Estimates from a network trained on simulations (not simulated directly).

[ML-r²SCAN with hybrid band edges] Tm0.8Si0.2N1.07–GaN interface (remark: a learned potential made the glass; this method failed a lab check; 4f levels left out): conduction band offset (barrier for electrons) = 0.54 eV
[ML-r²SCAN with hybrid band edges] amorphous Ti0.7Nd0.3O1.13N0.48 on GaN (remark: a learned potential made the glass; this method failed a lab check; 4f levels left out): conduction band offset (barrier for electrons) = 0.45 eV
[ML-r²SCAN with hybrid band edges] amorphous Zr0.6Pr0.4O1.8 on SiGe3 (remark: a learned potential made the glass; this method failed a lab check; 4f levels left out): conduction band offset (barrier for electrons) = 2.21 eV
[ML-r²SCAN with hybrid band edges] NbInO4–4H-SiC interface (remark: a learned potential made the glass; this method failed a lab check): conduction band offset (barrier for electrons) = -0.68 eV
[ML-r²SCAN with hybrid band edges] Y0.9Ti0.1O1.55–Si interface (remark: a learned potential made the glass; this method failed a lab check): conduction band offset (barrier for electrons) = 1.60 eV
[ML-r²SCAN with hybrid band edges] SiZrO4–SiGe3 interface (remark: a learned potential made the glass; this method failed a lab check): conduction band offset (barrier for electrons) = 2.62 eV
[ML-r²SCAN with hybrid band edges] amorphous Al0.8La0.2O0.91N0.39 on monolayer MoTe2 (remark: a learned potential made the glass; this method failed a lab check): conduction band offset (barrier for electrons) = 1.90 eV
[ML-r²SCAN with hybrid band edges] HfxSi1−xO2 (x = 0.6)–GaN interface (remark: a learned potential made the glass; this method failed a lab check): conduction band offset (barrier for electrons) = 2.73 eV
[ML-r²SCAN with hybrid band edges] B0.8Al0.2O1.1–WS2 monolayer interface (remark: a learned potential made the glass; this method failed a lab check): conduction band offset (barrier for electrons) = 2.93 eV
[ML-r²SCAN with hybrid band edges] GexTi1−xO2 (x = 0.9)–MoS2 monolayer interface (remark: a learned potential made the glass; this method failed a lab check): conduction band offset (barrier for electrons) = 1.00 eV
[ML-r²SCAN with hybrid band edges] Er0.5Zn0.5O0.91N0.23–Si interface (remark: a learned potential made the glass; this method failed a lab check; 4f levels left out): conduction band offset (barrier for electrons) = 0.41 eV
[ML-r²SCAN with hybrid band edges, after melting in r²SCAN] Pr0.6Zr0.4O1.7–SiGe interface (remark: this method failed a lab check; 4f levels left out): conduction band offset (barrier for electrons) = 2.08 eV
[ML-r²SCAN with hybrid band edges] Mg0.8Si0.2O1.2–SiGe3 interface (remark: a learned potential made the glass; this method failed a lab check): conduction band offset (barrier for electrons) = 2.50 eV
[ML-r²SCAN with hybrid band edges] SixHf1−xO2 (x = 0.6)–4H-SiC interface (remark: a learned potential made the glass; this method failed a lab check): conduction band offset (barrier for electrons) = 2.00 eV
[ML-r²SCAN with hybrid band edges] SixHf1−xO2 (x = 0.9)–SiGe3 interface (remark: a learned potential made the glass; this method failed a lab check): conduction band offset (barrier for electrons) = 3.89 eV
[ML-r²SCAN with hybrid band edges] amorphous Sn0.8Ti0.2O1.22N0.52 on Ge (remark: a learned potential made the glass; this method failed a lab check): conduction band offset (barrier for electrons) = 0.20 eV